| compound | space group | case | method | E_sol relative to the pure solute element [eV] |
|---|---|---|---|---|
| Al | P63/mmc | dilute Sn dopant | ML-DFT-r2SCAN | 1.09 |